At the ML-r2SCAN meta-GGA level, NbSn (P63/mmc) shows a predicted energy gap of 0.00 eV.
According to ML-r2SCAN meta-GGA, tetragonal Rh5Pd7 intermetallic (#123) has a K_0 of 208 GPa.
According to an ML model of the study of adsorption in HSE06+D4 (starting from r²SCAN's structures), a (010) slab of monoclinic manganese iron silicide (MnFeSi2) (#4) has an adsorption energy ΔE_H calculated with HSE06+D4 of -0.35 eV.
According to ML-r²SCAN+rVV10, the monoclinic CrSbSe4(011) surface (#10) has an E_vac − E_F of 5.53 eV.
According to ML-r²SCAN+rVV10 with HSE06 band edges, Si vacancy in Zn2SiS4 (I-4) (in the growth that favours it most) (remark: further charges may be stable) has a formation energy for E_F in the middle of the band gap of 2.88 eV.
According to ML-r2SCAN meta-GGA, orthorhombic PdPt4 intermetallic (#71) has a ΔE_f of 0.00 eV atom⁻¹.
At the ML-r2SCAN meta-GGA level, the (100) surface of Hf6Ge5 (P21/m) shows a surface energy of 1.54 J/m².
At the ML-r2SCAN meta-GGA level, Cs2HfGe2O6 (I-4m2) shows a low-frequency dielectric constant of 9.8.
At the ML-r2SCAN meta-GGA level, tetragonal SrZn2GaBi intermetallic (#107) shows a K_0 of 49.4 GPa.
At the ML-r2SCAN meta-GGA level, a neutral O vacancy in Ac4TiGe3O14 (R-3m) (O-rich) shows an E_f of 5.04 eV.
At the ML-r²SCAN+rVV10 with HSE06 band edges level, Im-3m Nb(110) on P-3m1 La2O3(0001) (remark: this method failed a lab check) shows an electron Schottky barrier of 1.17 eV.
At the ML-r2SCAN meta-GGA level, tetragonal calcium zinc molybdenum oxide (Ca2ZnMoO6) (#87) shows an effective mass (holes) of 1.75 m_0.
According to ML-r2SCAN meta-GGA, amorphous Si57Ca27Al16 oxide (remark: a learned potential made the glass) has a dielectric constant κ (static) of 6.88.
According to ML-r²SCAN+rVV10 with HSE06 band edges, Po on Se's site in BaCuScPo2Se (Cmcm) (in the growth that favours it most) (remark: further charges may be stable) has a formation energy for E_F in the middle of the band gap of 0.16 eV.
At the ML-r²SCAN+rVV10 level, 1L-BiOBr/AuAl2 (111) shows a W_ad (unrelaxed) of 0.33 J/m².
According to ML-r2SCAN meta-GGA, orthorhombic AcZrO2As (#62) has an electronic dielectric constant of 9.4.
At the ML-r²SCAN+rVV10 level, amorphous B32Si63N5 at 2.334 g/cm³ (remark: a learned potential made the glass) shows a formation energy E_f of 0.21 eV atom⁻¹.
At the ML-r2SCAN meta-GGA level, LiGdCuTe4 (Pmm2) shows a modulus of rigidity (G) of 19.7 GPa.
At the ML-r2SCAN meta-GGA level, monoclinic Y5Mg5Pt2Rh2 intermetallic (#11) shows a ΔE_f of -0.70 eV atom⁻¹.
According to ML-r2SCAN meta-GGA, the tetragonal Cs2InAsSe4(112) surface (#82) has a surface energy of 0.19 J/m².
At the ML-HSE06 hybrid DFT level, a vacancy on the La sublattice in monoclinic BaLaSb2Se6 (#14) (remark: further charges may be stable) shows an acceptor ionization energy (0/-1) of 0.09 eV.
According to ML-r²SCAN+U, TaV4Mo3Se16 (I41md) (at 300 K) has a κ_lat without phonon-isotope scattering of 7.5 W/m·K.
At the ML-HSE06 hybrid DFT level, a (100) slab of orthorhombic barium aluminum phosphide (Ba3AlP3) (#64) (from the bulk band edges) shows a valence band maximum below the vacuum level of 3.17 eV.
According to ML-r2SCAN meta-GGA, Y2Pd15Au2 (P1) has a ΔE_f of -0.38 eV atom⁻¹.
At the ML-r2SCAN meta-GGA level, tetragonal magnesium lanthanum aluminum oxide (MgLa2Al2O7) (#139) shows a low-frequency dielectric constant of 26.5.
At the ML-r²SCAN+rVV10 level, monoclinic Ba2OI2 (#9) (at a temperature of 300 K) shows a κ_lat without phonon-isotope scattering of 0.74 W/m·K.
According to ML-HSE06 hybrid DFT, monoclinic AgInSeS (#6) has an electronic dielectric constant of 6.34.
According to ML-r2SCAN meta-GGA, rhombohedral cesium cadmium nitrite (#146) has an electronic dielectric constant of 2.76.
According to ML-r2SCAN meta-GGA, the tetragonal Y9As3RuO4(112) surface (#123) has a surface energy of 1.02 J/m².
According to ML-r²SCAN+U, orthorhombic magnesium vanadium oxide (MgV4O10) (#38) (at a temperature of 300 K) has a κ_lat without phonon-isotope scattering of 3.23 W/m·K.
At the ML-r2SCAN meta-GGA level, amorphous W64In36 oxynitride with 48% N (remark: a learned potential made the glass) shows a dielectric constant κ (static) of 18.9.
At the ML-r²SCAN+rVV10 with HSE06 band edges level, an interstitial H atom in cubic Y3Au3Bi4 intermetallic (#220) (in the growth limit that most favours this defect) (remark: further charges may be stable) shows a formation energy for E_F in the middle of the band gap of 1.45 eV.